Machine-learning estimates, not calculations

ML-estimated HSE06 gives the Sn_Ga-W_Ga pair in beta-Ga2O3 (C2/m) a neutral-state association energy of -0.06 eV.
ML-HSE06 predicts that the 1NN complex of one Mg atom in place of a host Ga atom with the F-on-Sb substitution in zinc-blende GaSb (F-43m) has a binding energy (positive if they attract) (F_Sb(0) + Mg_Ga(-1) → F_Sb–Mg_Ga(-1)) of 1.08 eV.
ML-predicted HSE06 predicts that a complex of N at an O site and Ta replacing a Zn atom in crystalline InGaZnO4, with Ga and Zn ordered in rows has a complex binding energy for total charge +2 of 1.75 eV.
ML-predicted HSE06 gives substitutional N on the O sublattice beside Lu in place of one Zr atom in monoclinic ZrO2 an association energy for Lu_Zr(+1) + N_O(+5) → Lu_Zr–N_O(+6) of 1.05 eV.
ML-HSE06 predicts that the Te_O-Cr_i complex in quartz-type GeO2 has an energy gain upon Te_O(0) + Cr_i(+1) → Te_O–Cr_i(+1) of 0.55 eV.
surrogate HSE06 predicts that magnesium substituting for carbon beside iron substituting for carbon in diamond has a Fermi-level-dependent binding energy at the conduction band's bottom of 0.32 eV.
ML-predicted HSE06 gives silicon replacing a gallium atom paired with tantalum replacing a gallium atom in ZB GaAs a reaction energy gain for Si_Ga(+1) + Ta_Ga(0) → Si_Ga–Ta_Ga(+1) of 0.09 eV.
surrogate HSE06 gives the N_O-Cr_i complex in corundum (Al2O3) a fixed-charge binding energy (q = +5) of -1.13 eV.
surrogate HSE06 predicts that the Cr_i-Na_i complex in α-quartz SiO2 has a reaction energy gain for Cr_i(+2) + Na_i(+1) → Cr_i–Na_i(+3) of -1.62 eV.
ML-HSE06 predicts that an Al atom occupying a Si site paired with O substituting for Si in 4H-SiC (P63mc) has a binding energy with pair and constituents neutral of 1.92 eV.
ML-estimated HSE06 gives the nearest-neighbour pair of a single N vacancy and one Re atom in place of a host Al atom in w-AlN a binding energy (positive if they attract) (Re_Al(-1) + v_N(-2) → Re_Al–v_N(-3)) of 2.43 eV.
ML-predicted HSE06 predicts that C on N's site next to Sn on B's site in cubic BN has a fixed-charge binding energy for C_N(-1) + Sn_B(+1) → C_N–Sn_B(0) of 1.25 eV.
ML-predicted HSE06 gives Mg on Si's site next to Te on Si's site in diamond cubic Si (Fd-3m) a pair binding energy for a Fermi level at the conduction band's bottom of 1.86 eV.
surrogate HSE06 predicts that the nearest-neighbour configuration of one Na atom in an interstitial position and Cl on the O sublattice in cubic Y2O3 (Ia-3) has a pair binding energy at total charge +4 of -0.61 eV.
ML-HSE06 predicts that Ta on Hf's site next to interstitial C in m-HfO2 has a binding energy (positive if they attract) (Ta_Hf(+1) + C_i(+4) → Ta_Hf–C_i(+5)) of -0.8 eV.
ML-predicted HSE06 gives one B atom in place of a host Ge atom in the first coordination shell of La substituting for Ge in diamond-cubic Ge a binding energy (positive if they attract) (Fermi level at the valence band's top) of 0.8 eV.
estimated HSE06 predicts that Mg occupying one Zn site and Ag occupying one Zn site side by side in zinc-blende ZnS (F-43m) has a stabilization energy of the pair in Ag_Zn(+1) + Mg_Zn(0) → Ag_Zn–Mg_Zn(+1) of 0.08 eV.
surrogate HSE06 predicts that Hf occupying one Si site adjacent to the W-on-Si substitution in sinoite (Si2N2O) has a binding energy (Fermi level at mid-gap) of 0.38 eV.
ML-estimated HSE06 predicts that indium at a magnesium site next to scandium replacing a magnesium atom in rock-salt MgO has a pair binding energy (In_Mg(0) + Sc_Mg(+1) → In_Mg–Sc_Mg(+1)) of 0.09 eV.
ML-HSE06 gives Hf on Si's site next to Zr on Si's site in β-Si3N4 a fixed-charge binding energy (q = +1) of 0.06 eV.
ML-HSE06 gives substitutional Si on the N site and B substituting for Ga on neighbouring sites in wurtzite GaN a binding energy for E_F pinned at the valence band's top of 2.71 eV.
ML-estimated HSE06 predicts that the 1NN complex of the Hf_B substitutional defect with an interstitial H atom in cubic BAs has a binding energy (positive if they attract) (Hf_B(+1) + H_i(-1) → Hf_B–H_i(0)) of 1.09 eV.
surrogate HSE06 gives barium on the indium site next to an extra, interstitial potassium atom in bixbyite In2O3 (Ia-3) a binding energy (attraction positive) for Ba_In(-1) + K_i(+1) → Ba_In–K_i(0) of 0.55 eV.
ML-HSE06 gives B on Hf's site next to interstitial C in Hf0.5Zr0.5O2 in hafnia's polar orthorhombic form, with Hf and Zr in alternate (001) planes a binding energy (positive if they attract) (B_Hf(-1) + C_i(+1) → B_Hf–C_i(0)) of 2.58 eV.